compound  space group  method  result
Rh3PdGa4  P4/mmm, tetragonal  ML-r2SCAN  interband ε_2 at 2 eV 12.5
Na5Li2O2  P4/nmm, tetragonal  ML-r2SCAN  density 1.50 g/cm3